Read every value below as a machine-learned estimate of what the stated method would give, not as a calculation or measurement. Some random noise has been added.

The ML-r2SCAN meta-GGA number for the interfacial segregation energy of In occupying one Si site sitting between the PtGe (MnP type) film and the Si(001) surface (remark: an idealized interface) is about -0.9 eV.
The ML-r2SCAN meta-GGA result for the segregation energy per dopant atom of an interface between Hf3Ge2 and Si(001) containing an interstitial Ni atom (remark: an idealized interface) is -0.99 eV.
This section concerns a single Ni interstitial at the Si(110) face beneath a layer of Pd (remark: an idealized interface), whose solute segregation energy (energy with the dopant at its preferred interface site less that with it in the semiconductor) in ML-r2SCAN meta-GGA is -1.3 eV.
For Ge occupying one Si site at an interface site in the Hf5Ge3 (Mn5Si3 type)/Si(110) stack (remark: an idealized interface), ML-r2SCAN meta-GGA gives the segregation energy (best interface site versus semiconductor bulk, negative values favour pile-up) as about 0.2 eV.
Estimated dopant segregation energy for the Pd interstitial at the Si(001) face beneath a layer of Tb2O3 (remark: an idealized interface; a learned potential made the glass) (ML-r2SCAN meta-GGA): -1.06 eV.
For an interface between BaSi and Si(001) containing the O_i defect (remark: an idealized interface), the segregation energy (negative when the best interface site is more stable than a site inside the semiconductor) expected from ML-r2SCAN meta-GGA is -1.92 eV.
For Zn at an interstitial site at the boundary between Si(111) and a film of Al (remark: an idealized interface), we find the ML-r2SCAN meta-GGA dopant segregation energy (positive if the dopant prefers the semiconductor interior to every interface site) to be -2.27 eV.
The ML-r2SCAN meta-GGA data give the best-site segregation energy (interface minus semiconductor interior) for the O interstitial at the interface between PdCoO2 and Si(111) (remark: an idealized interface) as about -2.2 eV.
For PtGe2 on Ge(001) with an extra Cl atom between lattice sites at the interface (remark: an idealized interface), the segregation energy (minimum dopant energy over interface sites minus its energy within the semiconductor) at the ML-r2SCAN meta-GGA level of theory is -1.31 eV.
Within the ML-r2SCAN meta-GGA approximation, the interfacial dopant segregation energy for an extra Na atom between lattice sites at the Si(110) face beneath a layer of Ca (fcc) (remark: an idealized interface) takes the value -1.5 eV.
The ML-r2SCAN meta-GGA prediction for the segregation energy (best interface site versus semiconductor bulk, negative values favour pile-up) of interstitial Na in the interfacial region of HfO2/Si(001) (remark: an idealized interface; a learned potential made the glass) is -3.1 eV.
